ML estimates (not first-principles results)

With ML-r²SCAN+rVV10, we obtain for Be(0001) on top of MgO(001) (rock salt type) (remark: this method failed a lab check) a W_sep of 0.48 J/m².

With ML-r²SCAN+rVV10, we obtain for CuZn(110) on top of YTaO4(010) (M′-fergusonite type) (remark: this method failed a lab check) a W_sep of 0.53 J/m².

With ML-r²SCAN+rVV10, we obtain for Rh(001) on top of PbWO4(001) (scheelite type) (remark: this method failed a lab check) a W_sep of 1.14 J/m².

With ML-r²SCAN+rVV10, we obtain for Sc(0001) on Y2Si2O7(110) (thortveitite structure) (remark: this method failed a lab check) a W_sep of 1.65 J/m².

With ML-r²SCAN+rVV10, we obtain for Na(110) on IrO2(101) (rutile structure) (remark: this method failed a lab check) a W_sep of 2.21 J/m².

With ML-r²SCAN+rVV10, we obtain for CuAu(101) on CaCO3(10−14) (calcite structure) (remark: this method failed a lab check) a W_sep of 0.58 J/m².

With ML-r²SCAN+rVV10, we obtain for Cu(001) on top of Li3PO4(010) (lithiophosphate type) (remark: this method failed a lab check) a W_sep of 0.60 J/m².

Calculations on K(110) on top of Pd-terminated PdCoO2(0001) (delafossite type) with ML-r²SCAN+rVV10 (remark: this method failed a lab check) yield a W_sep of 2.12 J/m².

With ML-r²SCAN+rVV10, we obtain for Pt(111) on top of VC(001) (rock salt type) (remark: this method failed a lab check) a W_sep of 2.98 J/m².

With ML-r²SCAN+rVV10, we obtain for Ir(001) on top of RhSi(110) (FeSi type) (remark: this method failed a lab check) a W_sep of 4.49 J/m².

Calculations on Tl(0001) on ZnTiO3(0001) (ilmenite structure) with ML-r²SCAN+rVV10 (remark: this method failed a lab check) yield a W_sep of 0.73 J/m².

With ML-r²SCAN+rVV10, we obtain for Co(0001) on top of Zr-terminated SrZrO3(010) (orthorhombic perovskite type) (remark: this method failed a lab check) a W_sep of 1.46 J/m².

Calculations on Mo(110) on CaSnO3(001) (orthorhombic perovskite structure) with ML-r²SCAN+rVV10 (remark: this method failed a lab check) yield a W_sep of 3.22 J/m².

With ML-r²SCAN+rVV10, we obtain for Pd(001) on top of LaInO3(100) (orthorhombic perovskite type) (remark: this method failed a lab check) a W_sep of 1.68 J/m².

Calculations on Ir(001) on top of MoC(10−11) (tungsten carbide type) with ML-r²SCAN+rVV10 (remark: this method failed a lab check) yield a W_sep of 5.18 J/m².

Calculations on Ru(0001) on top of Si-terminated Mo3Si(110) (A15 type) with ML-r²SCAN+rVV10 (remark: this method failed a lab check) yield a W_sep of 4.50 J/m².

With ML-r²SCAN+rVV10, we obtain for Ag(111) on top of MgB-terminated MgB2(10−14) (aluminium diboride type) (remark: this method failed a lab check) a W_sep of 1.87 J/m².

Calculations on Cu(111) on top of BaSO4(001) (baryte type) with ML-r²SCAN+rVV10 (remark: this method failed a lab check) yield a W_sep of 0.45 J/m².

With ML-r²SCAN+rVV10, we obtain for Ca(111) on ZnGa2O4(001) (spinel structure) (remark: this method failed a lab check) a W_sep of 2.30 J/m².

With ML-r²SCAN+rVV10, we obtain for Cu(111) on top of TiB(210) (FeB type) (remark: this method failed a lab check) a W_sep of 3.61 J/m².

Calculations on CuZn(110) on top of BaF2(111) (fluorite type) with ML-r²SCAN+rVV10 (remark: this method failed a lab check) yield a W_sep of 0.43 J/m².

Calculations on Be(0001) on ZrO2(101) (tetragonal zirconia structure) with ML-r²SCAN+rVV10 (remark: this method failed a lab check) yield a W_sep of 1.09 J/m².

Calculations on V(110) on top of Co-terminated CoSi(111) (FeSi type) with ML-r²SCAN+rVV10 (remark: this method failed a lab check) yield a W_sep of 4.77 J/m².

Calculations on CuPd(110) on top of MoSi2(101) (molybdenum disilicide type) with ML-r²SCAN+rVV10 (remark: this method failed a lab check) yield a W_sep of 3.79 J/m².

With ML-r²SCAN+rVV10, we obtain for Fe(110) on BP(110) (zinc blende structure) (remark: this method failed a lab check) a W_sep of 3.34 J/m².

Calculations on Pb(001) on top of Ti-terminated Ti5Si3(10−11) (Mn5Si3 type) with ML-r²SCAN+rVV10 (remark: this method failed a lab check) yield a W_sep of 1.91 J/m².

Calculations on Ti(0001) on top of Mo-terminated MoB2(0001) (rhombohedral MoB2 type) with ML-r²SCAN+rVV10 (remark: this method failed a lab check) yield a W_sep of 5.42 J/m².

With ML-r²SCAN+rVV10, we obtain for Os(0001) on top of AlPO4(10−12) (berlinite type) (remark: this method failed a lab check) a W_sep of 0.97 J/m².

Calculations on Ni(111) on top of Nb-terminated NbB2(0001) (aluminium diboride type) with ML-r²SCAN+rVV10 (remark: this method failed a lab check) yield a W_sep of 5.42 J/m².

With ML-r²SCAN+rVV10, we obtain for Rh(111) on top of CdF2(111) (fluorite type) (remark: this method failed a lab check) a W_sep of 0.91 J/m².

Calculations on Ta(110) on top of Si3N4(0001) (α-silicon nitride structure) with ML-r²SCAN+rVV10 (remark: this method failed a lab check) yield a W_sep of 3.33 J/m².

With ML-r²SCAN+rVV10, we obtain for Sc(0001) on MgSiN2(100) (β-NaFeO2 structure) (remark: this method failed a lab check) a W_sep of 3.02 J/m².